Compound	Symmetry	Functional	Result
WTaO₅	P1̄	ML-r²SCAN	average linear thermal expansion coefficient at room temperature 3 ×10⁻⁶ K⁻¹
Zr₂GeSeO₇	Pc	ML-r2SCAN, quasi-harmonic to first order	r2SCAN-calculated average linear thermal expansivity at room temperature 6 ×10⁻⁶ K⁻¹
ScAsO₄	P1̄	ML-r2SCAN, quasi-harmonic to first order	r2SCAN-calculated average linear thermal expansivity at room temperature 6 ×10⁻⁶ K⁻¹
PtSr₆O₈	P2₁/c	ML-r²SCAN	average linear thermal expansion coefficient at room temperature 11 ×10⁻⁶ K⁻¹
RuCuSiP₃	Cm	ML-r²SCAN	average linear thermal expansion coefficient at room temperature 7 ×10⁻⁶ K⁻¹
Ga₃SiNi₂₀Sn₄	R3m	ML-r²SCAN	average linear thermal expansion coefficient at room temperature 13 ×10⁻⁶ K⁻¹
Co₄PrB₄	P4₂/n	ML-r2SCAN, quasi-harmonic to first order	r2SCAN-calculated average linear thermal expansivity at room temperature 7 ×10⁻⁶ K⁻¹
Na₂Sr₂Sb₂TeIr₂O₁₅	P3̄1c	ML-r2SCAN, quasi-harmonic to first order	r2SCAN-calculated average linear thermal expansivity at room temperature 9 ×10⁻⁶ K⁻¹
Zr₆CN₂	P4₂/mnm	ML-r2SCAN, quasi-harmonic to first order	r2SCAN-calculated average linear thermal expansivity at room temperature 6 ×10⁻⁶ K⁻¹
Bi₃Ni₁₁P₆	C2	ML-r2SCAN, quasi-harmonic to first order	r2SCAN-calculated average linear thermal expansivity at room temperature 12 ×10⁻⁶ K⁻¹
ScTb₂C₃	Immm	ML-r2SCAN, quasi-harmonic to first order	r2SCAN-calculated average linear thermal expansivity at room temperature 8 ×10⁻⁶ K⁻¹
orthorhombic LuLaO₃	-	ML-r²SCAN	average linear thermal expansion coefficient at room temperature 7 ×10⁻⁶ K⁻¹
Rh₄Zr₂Ti₃	P2₁/c	ML-r2SCAN, quasi-harmonic to first order	r2SCAN-calculated average linear thermal expansivity at room temperature 9 ×10⁻⁶ K⁻¹
TiBa₂O₄	Pmn2₁	ML-r2SCAN, quasi-harmonic to first order	r2SCAN-calculated average linear thermal expansivity at room temperature 12 ×10⁻⁶ K⁻¹
InMg₂AgS₄	I4̄2m	ML-r2SCAN+rVV10	average linear thermal expansion coefficient at room temperature 4 ×10⁻⁶ K⁻¹
TiNb3C4	R-3m	ML-r2SCAN+rVV10, quasi-harmonic to first order	r2SCAN-calculated average linear thermal expansivity at room temperature 6 ×10⁻⁶ K⁻¹